# Predictions of a model fitted to DFT for known or invented materials

When the trigonal HfS2 (0001)/monoclinic Y2SiO5 (20-1) heterojunction, lattice match 2 is calculated with ML-r²SCAN+rVV10 with HSE06 band edges, the valence-band offset (HfS2 minus Y2SiO5) is 0.91 eV. We ran ML-r²SCAN+rVV10 with HSE06 band edges on the tetragonal BaSrTi2O6 (100) [perovskite (110)]/TiO2 (101) [I41/amd] heterojunction and found that its valence-band offset (BaSrTi2O6 minus TiO2) is 0.43 eV.